Learned estimates of DFT results for known or invented materials.

triclinic Fe4Bi6O15 in P1 by ML-r²SCAN+U => conduction-band effective mass 6.0 m_0
cubic NiMgSrH4 in P2_13 by ML-r²SCAN => conduction-band effective mass 1.70 m_0